Wherever a method is named below, the value is a machine-learned estimate of what it would give, not a calculation or measurement. Some random noise has been added.

In estimated r2SCAN, the interface segregation energy associated with C at an interstitial site at the buried interface of NiGe-covered Si(111) (remark: an idealized interface) is -1.7 eV.
The estimated r2SCAN prediction for the best-site segregation energy (interface minus semiconductor interior) of Cu at an interstitial site where Os (hcp) meets Ge(001) (remark: an idealized interface) is about -1.6 eV.
The value we adopt for the estimated r2SCAN dopant segregation energy (best interface site relative to the semiconductor interior, negative if the interface is preferred) of the CoSi (FeSi type)/Si(110) interface with Se substituting for Si (remark: an idealized interface) is -1.9 eV.
For Pd at an interstitial site at the interface between VSi2 and Ge(110) (remark: an idealized interface), we find the estimated r2SCAN dopant segregation energy (best interface site relative to the semiconductor interior, negative if the interface is preferred) to be about -2.41 eV.
When the Pd interstitial at an interface site in the a-Ta0.6Si0.4O2.3/Si(001) stack (remark: an idealized interface; a learned potential made the glass) is treated with estimated r2SCAN, the segregation energy per atom (most stable interface position minus a position inside the semiconductor) is about -0.4 eV.
